These calculated values have been blurred a little, so none is exact

compound; space group; case; method; remark; result
C; -; Ru on interstitial sites, q = 0, diamond-cubic, unpaired electrons: 2; approximate r2SCAN; "If the spin changes on the way, to 0 unpaired electrons, the barrier in r2SCAN could be as low as 4.01 eV; If the spin changes on the way, to 0 unpaired electrons, the barrier in HSE06 could be as low as 3.85 eV"; migration energy (in all three dimensions) 4.31 eV
GaSb; F-43m; Sn hopping via vacancies, zinc-blende, on Ga's site, paired with a vacancy of Ga, charge -2; approximate r2SCAN; -; migration barrier (in all three dimensions) 1.36 eV
fcc Ni; -; Zr(Ni) diffusing via V(Ni); approximate r2SCAN; -; activation energy for migration (in all three dimensions) 1.01 eV
InGaZnO4; P2/m; N in interstitial configuration in charge state -1, ordered crystalline; approximate HSE06; -; long-range migration barrier (along [0 1 0]) 1.54 eV
zinc-blende InP; -; Sb interstitial with charge +1; approximate r2SCAN; -; migration barrier (in all three dimensions) 1.25 eV
quartz-type GeO2; -; mobile interstitial Al carrying total charge +1; approximate HSE06; -; migration barrier (in all three dimensions) 2.55 eV
Al2O3; R-3c; silver migration by the interstitial mechanism, corundum, charge +1; approximate r2SCAN; -; long-range migration barrier (within the (0 0 1) plane) 1.58 eV
SiC; P63mc; vacancy-assisted Se on Si sites (with V_Si) in charge state +1, 4H, unpaired electrons: 1; approximate HSE06; -; migration barrier (within the (0 0 1) plane) 6.11 eV
fcc Pt; -; Co_Pt-V_Pt pair; approximate r2SCAN; "In r2SCAN the guest polarises the host, so that the supercell has 24 Bohr magnetons at the lowest form, and 20 at the saddle; The program warned of saddle_point at the lowest form or on the highest hop, so an electronic state may not be the lowest"; migration enthalpy (in all three dimensions) 1.28 eV
HfO2; P21/c; Na migration by the interstitial mechanism, monoclinic, charge +1; approximate HSE06; -; diffusion barrier (within the (-1 0 2) plane) 2.57 eV
orthorhombic YF3; -; Hf in interstitial configuration [+2]; approximate r2SCAN; At the highest saddle the closed shell isn't the lowest electronic state; migration barrier (along [0 1 0]) 1.27 eV
Rh; -; Zr_Rh + V_Rh complex, fcc; approximate r2SCAN; -; migration barrier (in all three dimensions) 1.93 eV